## amorphous Ni42Si58
ML-r2SCAN meta-GGA results
remark: a learned potential made the glass
material density: 5.4 g/cm³

## amorphous Ta0.44Ge0.36In0.11Zr0.09O2.165
ML-r2SCAN+rVV10 results
remark: a learned potential made the glass
material density: 6.1 g/cm³

## amorphous La0.61Hf0.31Zr0.08O1.695
ML-r2SCAN+rVV10 results
remark: a learned potential made the glass
material density: 7.1 g/cm³

## Co57Fe9Y12Zr22 glass
ML-r2SCAN meta-GGA results
remark: a learned potential made the glass
material density: 7.3 g/cm³

## amorphous Si37Al40Se23
ML-r2SCAN+rVV10 results
remark: a learned potential made the glass
material density: 3.4 g/cm³

## amorphous Mg41B20Ti17Al22
ML-r2SCAN meta-GGA results
remark: a learned potential made the glass
material density: 2.7 g/cm³

## amorphous In0.56Hf0.31Sn0.13O1.72
ML-r2SCAN+rVV10 results
remark: a learned potential made the glass
material density: 7.7 g/cm³

## amorphous NbBaOxNy (Nb:Ba = 56:44, O:N = 90:10)
ML-r2SCAN+rVV10 results
remark: a learned potential made the glass
material density: 5.0 g/cm³

## Co57P11Pb32 glass
ML-r2SCAN meta-GGA results
remark: a learned potential made the glass
material density: 9.6 g/cm³

## amorphous S4Sb59Se37
ML-r2SCAN+rVV10 results
remark: a learned potential made the glass
material density: 5.5 g/cm³

## amorphous Fe55Hf19Si22Ta4
ML-r2SCAN meta-GGA results
remark: a learned potential made the glass
material density: 9.4 g/cm³

## amorphous As16Ge22S43Se19
ML-r2SCAN+rVV10 results
remark: a learned potential made the glass
material density: 3.3 g/cm³

## amorphous P19S29Te52
ML-r2SCAN+rVV10 results
remark: a learned potential made the glass
material density: 4.4 g/cm³

## amorphous Ge43Sb12Te45
ML-r2SCAN+rVV10 results
remark: a learned potential made the glass
material density: 5.6 g/cm³

## amorphous Si0.74P0.17Al0.09O2.04
ML-r2SCAN+rVV10 results
remark: a learned potential made the glass
material density: 2.3 g/cm³

## C12W60Zr28 glass
ML-r2SCAN meta-GGA results
remark: a learned potential made the glass
material density: 13.5 g/cm³